Estimates, from a fitted model

# ML-estimated volume per atom [Å³/atom]; ML-estimated highest phonon frequency [cm⁻¹]; ML-estimated point of fusion [kelvin]
SmNiB4 10.20 884 2095
BaAlSnH 24.3 1150 1030
Bi1.95In0.05Se3 28.4 177 990
ZrNb3O6 13.20 754 2221
Ca5Ag3B3O9F4 13.24 1306 1388
Ag2Zn2B12Se21 20.9 802 970
Cu8H2Os3N2O8 11.96 1365 1077
ErMoClO4 16.79 889 1545
P6_3mc CeHfAu 24.5 159 1605
Li2CdCuC6N6 16.13 2132 645
K14ZnSi16 30.8 524 866
Li2CuMoH8N2O4 8.91 2815 708
Li4Eu3YO8 12.45 615 1896
Zn2B2O5 10.38 1397 1336
C3Cl3H8NiP 13.00 3053 391
BaFeNiF7 13.26 618 1110